Estimated by a model fitted to DFT

With surrogate r2SCAN+rVV10, we obtain for Im-3m W(110) on P2/c ScNbO4(110) (remark: this method failed a lab check: work of separation) a work of separation W_sep of 1.55 J/m2.
Calculations on α-B6O(01-12) covered by rhombohedral praseodymium aluminate (01-12) with surrogate r2SCAN+rVV10 yield a work of separation W_sep of 2.73 J/m2.